Surrogate-model predictions

With ML-r2SCAN, we obtain for Y3InS6 (space group Cmc21) (calculated at 300 K) a lattice thermal conductivity of a polycrystal with 100 nm grains of 1.82 W/mK. Calculations on SiBi3Se20 (space group Cm) (calculated at 300 K) with ML-r2SCAN+rVV10 yield a lattice thermal conductivity of a polycrystal with 100 nm grains of 0.394 W/mK.